Surrogate-model predictions for real and hypothetical materials (not first-principles results).

With ML-r²SCAN, we obtain for Ta18.3Mg7.2Ti5.6Si1.6O67.3 glass (remark: a learned potential made the glass) an estimated gap with tail states of 3.36 eV.